Q: What does ML-r2SCAN+U give for Y7Mg16WO32 (yttrium magnesium tungsten oxide) (No. 1)?
A: The shear modulus is 76 GPa.

Task: estimate the ML-r2SCAN+rVV10 result for Rb3NbCl8 (rubidium niobium chloride) (No. 186).
Answer: shear modulus 8 GPa

Q: What does ML-r2SCAN give for Pr2CuAs2Se (No. 12)?
A: The shear modulus is 40 GPa.

Q: What does ML-r2SCAN give for Mg4As5Zn2 (P2/m)?
A: The shear modulus is 26 GPa.

Task: estimate the ML-r2SCAN result for FeNi4Sn8Ge (P-62m).
Answer: shear modulus 41 GPa

Q: What does ML-r2SCAN+rVV10 give for Zr4SnTe5 (zirconium tin telluride) (No. 12)?
A: The shear modulus is 36 GPa.

Task: estimate the ML-r2SCAN result for KSnP (potassium tin phosphide) (No. 9).
Answer: shear modulus 16 GPa

Task: estimate the ML-r2SCAN+U result for NiTi(PO4)2 (No. 12).
Answer: shear modulus 69 GPa